compound  space group  theory  cohesive energy [eV/atom]
monoclinic Ta$_{6}$CoAu  Pm, no. 6  ML-r2SCAN  7.06
tetragonal MgNpZr  P4/nmm, no. 129  ML-r2SCAN  3.92
rhombohedral ordered Mg$_{0.5}$Zn$_{0.25}$Cd$_{0.25}$Te$_{0.5}$Se$_{0.5}$  R-3, no. 148  ML-r²SCAN+rVV10  3.07
CdSc2S4  Pbam  ML-r2SCAN  4.78
orthorhombic Ca$_{3}$Pd$_{2}$Cu  Cmmm, no. 65  ML-r2SCAN  3.53
Cr4Co3NiRh4  C2/m  ML-r2SCAN  4.52
ThH2Te  R3m  ML-r²SCAN+rVV10  4.38
tetragonal rubidium perchlorate  P4/n, no. 85  ML-r2SCAN  2.93